Properties predicted by machine learning for materials that may not exist.

crystal  functional  remark  interfacial work of separation [J/m^2]
Cu3Al(100) (Pmmn) deposited on NaN3(01-12) (R-3m)  ML-r²SCAN+rVV10  this method failed a lab check  0.38
Fm-3m NaH(100) on Fm-3m ScSe(100), fit 2  ML-r²SCAN+rVV10  this method failed a lab check  0.50
Sr3Sn2O7(100) (Cmcm) deposited on Ga2AsP(001) (P-4m2) [zincblende (100)]  ML-r²SCAN+rVV10  this method failed a lab check  1.12
Tb2O2Te(101) (I4/mmm) deposited on MgSe2(100) (Pa-3)  ML-r²SCAN+rVV10  this method failed a lab check  0.66
HoAs(100) (Fm-3m) deposited on LaCuO2(01-12) (R-3m)  ML-r²SCAN+rVV10  this method failed a lab check  1.00
SrGd2O4(001) (Pnma) deposited on SiGe(110) (F-43m)  ML-r²SCAN+rVV10  this method failed a lab check  1.43
MgCl2(0001) (P-3m1) deposited on GeAsSe(001) (Pnna)  ML-r²SCAN+rVV10  this method failed a lab check  0.19
Ti4O5(001) (I4/m) deposited on Ru(0001) (P63/mmc)  ML-r²SCAN+rVV10  this method failed a lab check  3.05
LaOBr(001) (P4/nmm) deposited on HfZrO4(110) (P-1) [baddeleyite (110)]  ML-r²SCAN+rVV10  this method failed a lab check  0.45
Im-3m V(100) on P-4m2 InGaAs2(100) [zincblende (110)]  ML-r²SCAN+rVV10  this method failed a lab check  2.80
NdCd(110) (Pm-3m) deposited on ZnSnSb2(110) (I-42d)  ML-r²SCAN+rVV10  this method failed a lab check  1.73
Cmcm Zr3AlN(010) on P-6m2 LiPd(10-10)  ML-r²SCAN+rVV10  this method failed a lab check  4.04
SrTiO3(110) (Pm-3m) deposited on Mn3Ga(001) (I4/mmm), fit 2  ML-r²SCAN+rVV10  this method failed a lab check  1.83
TaSb2(001) (C2/m) deposited on K2PdCl4(100) (P4/mmm)  ML-r²SCAN+rVV10  this method failed a lab check  0.79
TiAl(101) (P4/mmm) deposited on CoAl(110) (Pm-3m)  ML-r²SCAN+rVV10  this method failed a lab check  4.31
Zn(0001) (P63/mmc) deposited on SrCuAs(10-10) (P63/mmc)  ML-r²SCAN+rVV10  this method failed a lab check  0.97
I-43d Cu15Si4(100) on Pm-3m FeNi3(100)  ML-r²SCAN+rVV10  this method failed a lab check  4.01
AlF3(11-20) (R-3c) deposited on SiGe(110) (F-43m)  ML-r²SCAN+rVV10  this method failed a lab check  0.73
V2AlC(0001) (P63/mmc) deposited on CaSnO3(10-14) (R-3), fit 3  ML-r²SCAN+rVV10  this method failed a lab check  3.33
R-3m Pt3Te4(0001) on Pnma CsPbBr3(010)  ML-r²SCAN+rVV10  this method failed a lab check  0.31
SnO(001) (P4/nmm) deposited on K2S3(010) (Cmc21)  ML-r²SCAN+rVV10  this method failed a lab check  0.29
I4mm Pb2ZrTiO6(100) [perovskite (110)] on Pnma MoO3(100)  ML-r²SCAN+rVV10  this method failed a lab check  0.45
P63/mmc Zr2N2S(0001) on P-62m Pt2Ge(10-10)  ML-r²SCAN+rVV10  this method failed a lab check  1.73
LiCl(100) (Fm-3m) deposited on MnIr(110) (P4/mmm)  ML-r²SCAN+rVV10  this method failed a lab check  0.79
Pnnm RuP2(010) on Fm-3m GeTe(100)  ML-r²SCAN+rVV10  this method failed a lab check  1.12
Ta(110) (Im-3m) deposited on Zr3Ge(100) (P42/n)  ML-r²SCAN+rVV10  this method failed a lab check  3.85
CaMoO4(001) (I41/a) deposited on CaMg2N2(0001) (P-3m1)  ML-r²SCAN+rVV10  this method failed a lab check  0.77
NiSb(10-11) (P63/mmc) deposited on BN(0001) (P63/mmc)  ML-r²SCAN+rVV10  this method failed a lab check  0.49
Cs2TeCl6(110) (Fm-3m) deposited on TaB2(10-11) (P6/mmm)  ML-r²SCAN+rVV10  this method failed a lab check  0.51
ZnS(110) (F-43m) deposited on BaNiO3(11-20) (P63/mmc)  ML-r²SCAN+rVV10  this method failed a lab check  0.90
BeS(110) (F-43m) deposited on Mg2Si(110) (Fm-3m)  ML-r²SCAN+rVV10  this method failed a lab check  0.52
NbN(10-10) (P-6m2) deposited on La2O3(0001) (P-3m1)  ML-r²SCAN+rVV10  this method failed a lab check  1.16